A fitted model's guesses for materials that may not exist (not first-principles results).

[ML-r2SCAN] Ag2CdSiS4 (C2/m): polaron binding energy E_pol (electron) = 21 meV
[ML-r2SCAN] orthorhombic HfRhPdPt (No. 47): reflectance at a wavelength of 550 nm = 53.9 %
[ML-r2SCAN] Ca6SnGeRh3O13 (I4/mmm): characteristic Debye temperature Θ = 496 K
[ML-r2SCAN with HSE06 band edges] tetragonal LiCd₂AgS₄ (No. 121), Al(Cd) (remark: further charges may be stable): (+/0) thermodynamic transition level below the conduction band edge = 0.05 eV
[ML-r2SCAN] monoclinic La₈IrPtAu₄ (No. 12): product of resistivity and electron mean free path along the least favourable axis = 33.2 ×10⁻¹⁶ Ω m²
[ML-r2SCAN+U] orthorhombic LaV₃O₆ (No. 63): predicted smallest direct band-gap energy E_g,dir = 1.11 eV
[ML-r2SCAN+rVV10 shifted to the HSE06 gap] orthorhombic K₂AgI₃ (No. 71): energy at which direct absorption first reaches 1 per micrometre = 3.96 eV
[ML-r2SCAN+rVV10 shifted to the HSE06 gap] rhombohedral Fr₆OF₄ (No. 167): Abbe number (ν_d) = 25.7
[ML-r2SCAN] trigonal Ti₃SnAsN (No. 164): ħω of the lowest plasmon = 16.9 eV
[ML-r2SCAN with HSE06 band edges] Ba2ZrTiO6 (Fm-3m), La on Ba's site, in the growth that favours it most (remark: further charges may be stable): defect formation energy of the +1 charge state for E_F at the valence band edge = -3.33 eV
[ML-r2SCAN+rVV10] tetragonal Cs₂KAuCl₆ (No. 139): phonon contribution to the Helmholtz free energy (T = 1000 K) = -516 meV atom⁻¹
[ML-r2SCAN+U] orthorhombic LiInPdO₄ (No. 74): vibrational zero-point energy = 69.7 meV atom⁻¹
[ML-HSE06] orthorhombic C₁₃H₉MnBiO₅ (No. 74): high-frequency polarizability α_∞ = 33.1 Å³ per formula unit
[ML-r2SCAN] triclinic C₈H₁₄NO₇V (No. 2): vibrational zero-point energy = 209 meV atom⁻¹
[ML-r2SCAN] tetragonal Sc₃Zr₂Au (No. 123): volume-specific absorption cross-section σ_abs/V of a small sphere in H₂O (700–1350 nm) = 5.21 μm²/μm³
[ML-r2SCAN shifted to the HSE06 gap] RbP4N7 (Pnma): energy at which direct absorption first reaches 10 per micrometre = 6.23 eV
[ML-r2SCAN] monoclinic Ta₈Sc₂Au (No. 12): product of resistivity and electron mean free path along the least favourable axis = 19.5 ×10⁻¹⁶ Ω m²
[ML-r2SCAN+rVV10] Ba2RhBN (P4/mmm): K/G = 2.57
[ML-r2SCAN+U+rVV10] orthorhombic MgOCl (No. 59): maximum longitudinal phonon frequency at the Gamma point = 801 cm-1
[ML-r2SCAN] orthorhombic Ba₄Pt₃Ge (No. 25): interband imaginary permittivity ε″ at 1.5 eV = 13.1
[ML-r2SCAN] cubic MgO₂: polaron binding energy E_pol (electron) = 359 meV
[ML-r2SCAN+U] hexagonal K₂Sb₃As₂O₈(CO₃) (No. 176), evaluated at temperature T = 300 K: anharmonic linewidth/frequency (heat-capacity-weighted, %) = 6.65
[ML-HSE06] K3AgBr4 (R-3c): predicted smallest direct band-gap energy E_g,dir = 4.29 eV
[ML-r2SCAN] monoclinic BaCrCuF₉ (No. 9): phonon contribution to the Helmholtz free energy (T = 600 K) = -90 meV atom⁻¹